Estimates for ideal, clean interfaces

P4/mbm Hf3Si2(110) on Fm-3m Rb2PbCl6(110) | ML-r²SCAN+rVV10 (remark: this method failed a lab check: work of separation) | work of separation per unit area 3.2 J m⁻²
film of cubic Ni(110) on cubic LuRh2(110) | ML-r²SCAN+rVV10 | work of separation per unit area 3.9 J m⁻²
film of cubic TbZn(110) on cubic Mo3Ge(100) | ML-r²SCAN+rVV10 | work of separation per unit area 3.4 J m⁻²
FeB-type TiB(101)–CuZn(110) interface | ML-r²SCAN+rVV10 (remark: this method has passed no lab check, and failed one on pairs that react) | interface separation energy 3 J m⁻²
film of hexagonal Ta2GaC(0001) on rhombohedral Sr2NI(11-20) | ML-r²SCAN+rVV10 (remark: this method failed a lab check: work of separation) | work of separation per unit area 1.2 J m⁻²
C2/m MgV2O6(001) on I41/a BaAu2O4(101) | ML-r²SCAN+rVV10 | work of separation per unit area 1.3 J m⁻²
film of cubic SrTl(100) on tetragonal CdSnAs2(100) | ML-r²SCAN+rVV10 (remark: this method failed a lab check: work of separation) | work of separation per unit area 1.4 J m⁻²
film of TaN(11-20) (P-6m2) on rhombohedral As(0001) | ML-r²SCAN+rVV10 | work of separation per unit area 2 J m⁻²
film of orthorhombic Sc2Te3(001) on rhombohedral NaTmS2(10-14) | ML-r²SCAN+rVV10 | work of separation per unit area 0.5 J m⁻²
film of rhombohedral Bi(01-12) on cubic FeSi(110) | ML-r²SCAN+rVV10 (remark: this method failed a lab check: work of separation) | work of separation per unit area 1.5 J m⁻²
film of orthorhombic Cr3C2(100) on cubic ErMg(100) | ML-r²SCAN+rVV10 | work of separation per unit area 3.7 J m⁻²
BaO-terminated cubic perovskite-type BaTiO3(001)–Pb(001) interface | ML-r²SCAN+rVV10 (remark: this method failed a lab check: a work of adhesion's change between two substrates) | interface separation energy 0.4 J m⁻²